Estimates, from a fitted model

ML-estimated formation energy [eV/atom]
K2Lu2CSe2: -1.26
Zn2SO4: -1.66
FeRuO3: -1.39
Tm0.25Al0.75Tl3: -0.01
SrSb4Pd3O14: -1.56
Nb2O2(W2O5)(WO3)2: -2.35
CeMoS4Br: -1.31
Gd5Bi3: -0.93